Estimated by a model fitted to DFT

InP in F-43m, Mo migration by the interstitial mechanism, zinc-blende, charge +2 by ML-estimated r2SCAN -> migration barrier 1.27 eV
wurtzite AlN in P63mc, vacancy of Al next to interstitial C by ML-HSE06 (remark: shallow levels aren't counted) -> (2−/3−) charge transition level above the VBM 4.52 eV
3C-SiC, Be-Ge pair (Be_Si–Ge_C) by ML-predicted HSE06 -> pair binding energy (Be_Si⁻ + Ge_C⁰ -> (Be_Si–Ge_C)⁻, > 0 is attractive) 1.35 eV
zinc-blende GaAs in #216, O-O pair (O_As–O_As) by estimated HSE06 (remark: shallow levels aren't counted) -> (2+/0) charge transition level below the CBM 0.87 eV
ferroelectric orthorhombic HfO₂, Ta-Ni pair (Ta_Hf–Niᵢ) by surrogate HSE06 -> pair binding energy (Ta_Hf⁻ + Niᵢ⁰ -> (Ta_Hf–Niᵢ)⁻, > 0 is attractive) 0.79 eV
C in #227, Ga-In pair (Ga_C–In_C) by ML-estimated HSE06 (remark: shallow levels aren't counted) -> (0/−) charge transition level above the VBM 3.78 eV
wurtzite GaN in #186, Li-Na pair (Li_Ga–Na_Ga) by estimated HSE06 -> pair binding energy (Fermi level at the valence band maximum, > 0 is attractive) 1.65 eV
rutile TiO₂ in #136, Ta-Ni pair (Ta_Ti–Niᵢ) by estimated HSE06 (remark: shallow levels aren't counted) -> (2+/+) charge transition level above the VBM 2.69 eV
zircon-type ZrSiO₄, Be hopping between interstitial positions, charge state +2 by ML-predicted r2SCAN -> migration barrier 0.38 eV
h-BN, Cl-Fe pair (Cl_N–Fe_B) by ML-predicted HSE06 (remark: shallow levels aren't counted) -> (0/−) charge transition level above the VBM 4.83 eV